Machine-learning estimates, not calculations

formula  symmetry  system  theory  result
zinc-blende GaSb  -  La_Ga–V_Ga pair [-3]  ML-HSE06  migration enthalpy 2.26 eV
SiC  P63mc  migration of interstitial Mg, 4H, charge +2  surrogate r2SCAN  migration energy 2.36 eV
ZnTe  -  +2 state of Sn in interstitial configuration, zinc-blende  ML-predicted r2SCAN  migration barrier 1.05 eV
zinc-blende BAs  -  interstitial Cu atoms [+2]  ML-estimated r2SCAN  migration barrier 1.32 eV
LaAlO3  -  Ta interstitial carrying total charge +3, rhombohedral  ML-predicted HSE06  migration energy 2.12 eV
rock-salt MgO  -  +3 state of Lu_int  estimated r2SCAN  diffusion barrier 3.53 eV
θ-Al2O3  -  interstitial Si atom [-2]  ML-r2SCAN  long-range migration barrier 0.72 eV